Co2Sn intermetallic (space group Cmcm), (010) face / ML-DFT (r2SCAN) / surface energy 0.8 J/m²
GaN(000-1) covered by TiGa3 / ML-r2SCAN with HSE06 band edges (remark: this method failed a lab check) / Schottky barrier Φ_n 0.5 eV
Sc4Ta17Sn3B2Ru19 (space group R3m) / ML-DFT-PBEsol / room-temperature resistivity 57 uOhm cm
Sc2Nb3Al intermetallic (space group R-3m), (11-20) face / ML-DFT (r2SCAN) / workfunction 3.7 eV
Cu2InGaS4 (copper indium gallium sulfide) (space group I-4), tin atom occupying an indium lattice site / ML-r2SCAN with HSE06 band edges (remark: further charges may be stable) / (-1/0) acceptor level above the valence band 1.5 eV
lanthanum(III) hydride (space group Fm-3m) / ML-DFT (r2SCAN) / bulk elastic modulus 79 GPa
ordered Hf0.125Ti0.875O (space group P2_1/m), neutral oxygen-site vacancy, O-rich / ML-DFT (r2SCAN) / energy of formation 5.7 eV
BaAs3O6 (space group P1) / ML-hybrid DFT (HSE06) / estimated electronic band gap 4.2 eV
amorphous Ta0.9Si0.1O2.45 on Ga2AsP / ML-r2SCAN with hybrid band edges (remark: a learned potential made the glass; this method failed a lab check) / conduction band offset (Ta0.9Si0.1O2.45 relative to Ga2AsP) 0.8 eV
non-crystalline lanthanum boron tellurium barium oxide (La0.67B0.25Te0.05Ba0.03O1.51) / ML-r2SCAN with HSE06's shift (remark: a learned potential made the glass; this method failed a lab check) / estimated optical gap E_opt from Tauc extrapolation 4.7 eV
ordered Sc2Te0.5S2.5 (space group C2/m), interstitial hydrogen atom, in the growth that favours it most / ML-r2SCAN with HSE06 band edges (remark: further charges may be stable) / midgap formation energy 0.3 eV
crystalline Pt3Hf on amorphous HfO2 / ML-DFT (r2SCAN) (remark: a learned potential made the glass) / unrelaxed W_ad 3.1 J/m²
BeSiP2 (space group I-42d) / ML-DFT (r2SCAN) / average linear thermal expansivity at T = 300 K 4 ppm/°C
Mg2PMoN4 (space group Pm) / ML-hybrid DFT (HSE06) / estimated electronic band gap 0.1 eV
zirconium diphosphide (space group Pnnm), (110) face / ML-RPBE / RPBE adsorption energy of O -0.7 eV
Li2PtAg (space group F-43m), neutral Ag vacancy, Ag-rich / ML-DFT-PBEsol / energy of formation 0.7 eV